These calculated values have been blurred a little, so none is exact

* HfZrO4 (Pc), Mg on Hf's site next to Ti on Hf's site, an ordered alloy: approximate HSE (remark: the host may rearrange around Mg_Hf–Ti_Hf(+2); the host may rearrange around Mg_Hf–Ti_Hf(+1)) (+2/+1) thermodynamic transition level above the valence band edge 0.58 eV
* wurtzite AlN (P63mc), Ga on Al's site next to S on N's site: approximate HSE (+1/0) thermodynamic transition level above the valence band edge 5.16 eV
* baddeleyite (ZrO$_{2}$), nitrogen replacing oxygen complexed with aluminum replacing zirconium: approximate HSE (remark: Al_Zr–N_O(+6) has rearranged away from the named sites; Al_Zr–N_O(+6) may not be converged; Al_Zr–N_O(+4) has rearranged away from the named sites) (+6/+4) thermodynamic transition level above the valence band edge 0.85 eV
* cubic Y$_{2}$O$_{3}$, oxygen divacancy: approximate HSE (+4/+3) thermodynamic transition level above the valence band edge 2.84 eV
* zinc-blende SiGe (F-43m), C on Si's site next to interstitial H, an ordered alloy: approximate HSE (remark: C_Si–H_i(+1) can rearrange into a lower defect; C_Si–H_i can rearrange into a lower defect) (+1/0) thermodynamic transition level above the valence band edge -0.07 eV
* diamond cubic Si (Fd-3m), B on Si's site next to a vacancy of Si: approximate HSE acceptor ionization energy (0/−1) 0.49 eV
* A-type La$_{2}$O$_{3}$, fluorine replacing oxygen complexed with aluminum replacing lanthanum: approximate HSE (remark: a level of Al_La–F_O(-1) may be missing) acceptor ionization energy (0/−1) 5.31 eV
* zinc blende InP (F-43m), phosphorus on the indium site complexed with nitrogen replacing phosphorus: approximate HSE (+2/0) thermodynamic transition level above the valence band edge 1.18 eV
* 4H-SiC (P6$_{3}$mc), carbon vacancy defect complexed with germanium replacing silicon: approximate HSE (+2/+1) thermodynamic transition level above the valence band edge 1.76 eV
* wurtzite GaN (P63mc), As on N's site next to S on N's site: approximate HSE (+2/+1) thermodynamic transition level above the valence band edge 0.51 eV
* B1 MgO, titanium replacing magnesium complexed with boron replacing magnesium: approximate HSE (remark: B_Mg–Ti_Mg can rearrange into a lower defect) acceptor ionization energy (0/−1) 5.91 eV
* cuprite Cu$_{2}$O, oxygen vacancy defect complexed with chlorine replacing oxygen: approximate HSE (+1/0) thermodynamic transition level above the valence band edge 1.2 eV
* monoclinic HfO2 (P21/c), Lu on Hf's site next to S on O's site: approximate HSE (remark: a level of Lu_Hf–S_O may be missing) (+1/−1) thermodynamic transition level above the valence band edge 2.28 eV
* quartz (SiO$_{2}$) (P3$_{2}$21), silicon vacancy defect complexed with carbon replacing silicon: approximate HSE (remark: the host may rearrange around C_Si–v_Si(-1); C_Si–v_Si(-2) has rearranged away from the named sites; the host may rearrange around C_Si–v_Si(-2); C_Si–v_Si(-2) may not be converged; C_Si–v_Si can rearrange into a lower defect) (−1/−2) thermodynamic transition level above the valence band edge 3.81 eV
* wurtzite ZnO (P63mc), Cl on O's site next to Cu on Zn's site: approximate HSE (+1/0) thermodynamic transition level above the valence band edge 2 eV
* bromellite (BeO), interstitial hydrogen atom complexed with fluorine replacing oxygen: approximate HSE (0/−2) thermodynamic transition level above the valence band edge 8.96 eV
* α-CaF$_{2}$, oxygen replacing fluorine: approximate HSE (remark: the host may rearrange around O_F(+2); the host may rearrange around O_F(+1)) (+2/+1) thermodynamic transition level above the valence band edge 0.98 eV
* alpha-Al2O3 (R-3c), Ca on Al's site next to F on O's site: approximate HSE (0/−2) thermodynamic transition level above the valence band edge 8.17 eV